Values estimated by a neural network for real and hypothetical materials (not simulated directly)

Cs2Na3I5 in C2/m, no. 12 / ML-r2SCAN+rVV10 / effective mass of electrons 0.33 mₑ